Formula & Symmetry & System & Functional & Remark & Result \\
\hline
P63/mmc Ru(10-10) on F-43m BeSe(110) & - & - & ML-r2SCAN+rVV10 with HSE06 band edges & this method failed a lab check & Schottky barrier to the conduction band 1.50 eV \\
bcc Cr & - & dilute Zr impurity & ML-r2SCAN meta-GGA & - & heat of solution with respect to the pure elemental solute 1.79 eV \\
junction between Zn$_{0.5625}$Cd$_{0.4375}$Se and Zn$_{0.8125}$Cd$_{0.1875}$S$_{0.0625}$Se$_{0.9375}$, coherently strained to (001)-oriented GaAs & - & - & ML-HSE06 + SOC & this method failed a lab check & VBO (Zn$_{0.5625}$Cd$_{0.4375}$Se − Zn$_{0.8125}$Cd$_{0.1875}$S$_{0.0625}$Se$_{0.9375}$) 0.09 eV \\
amorphous S73Ti27 oxide & - & - & ML-r2SCAN meta-GGA & a learned potential made the glass & total dielectric constant (electronic + ionic) 10.1 \\
La$_{4}$Al$_{12}$Te$_{21}$O$_{3}$(101) surface & I-42m & - & ML-r2SCAN+rVV10 & - & E$_{surf}$ 0.53 J m⁻² \\
junction between Al$_{0.3125}$Ga$_{0.6875}$Sb and InP, coherently strained to (001)-oriented In$_{0.25}$Al$_{0.75}$As & - & - & ML-HSE06 + SOC & this method failed a lab check & CBO (InP − Al$_{0.3125}$Ga$_{0.6875}$Sb) -0.47 eV \\
film of Hf$_{5}$Te$_{4}$(110) on AgInSe$_{2}$(101) & - & - & ML-r2SCAN+rVV10 & this method failed a lab check & W$_{sep}$ 0.81 J m⁻² \\
Li$_{2}$SrRu$_{2}$O$_{7}$(20-21) surface & P3$_{1}$ & - & an ML model of the study of adsorption in HSE06 (starting from r2SCAN's structures) & - & E$_{ad}$ of F using HSE06 -0.12 eV \\
Ce$_{3}$Hf$_{3}$Si$_{3}$Pd$_{20}$ & P6$_{3}$/mmc & - & ML-r2SCAN meta-GGA & - & G-modulus 60 GPa \\
B$_{0.8}$La$_{0.2}$O$_{1.02}$N$_{0.25}$ deposited on 4H-SiC & - & - & ML-r2SCAN with hybrid band edges & a learned potential made the glass; this method failed a lab check & electron injection barrier 2.32 eV \\
two-layer SrIn$_{2}$Se$_{4}$ & - & - & ML-r2SCAN+rVV10 & this method failed a lab check & work of separation W$_{sep}$ 0.286 J m⁻² \\
Zn$_{2}$SnO$_{4}$(001) [spinel (100)]/Ge(100) stack & - & - & ML-r2SCAN+rVV10 with HSE06 band edges & - & VBO (Zn$_{2}$SnO$_{4}$ − Ge) -2.79 eV \\
Sc2Pt on α-Ga2O3(0001) & - & - & ML-r2SCAN with HSE06 band edges & this method failed a lab check & Schottky barrier to the conduction band -0.06 eV \\
Ti3Cu4 on AlGaN2(000-1) & - & - & ML-r2SCAN meta-GGA & - & interface energy E$_{int}$ -0.40 J m⁻² \\
Ti$_{5}$Ge$_{4}$O$_{18}$ & C2/m & - & ML-HSE06 hybrid DFT & - & estimated energy band gap 3.48 eV \\
C$_{19}$H$_{30}$I$_{2}$In$_{5}$Rh & P1 & - & ML-HSE06 hybrid DFT & - & estimated energy band gap 2.96 eV \\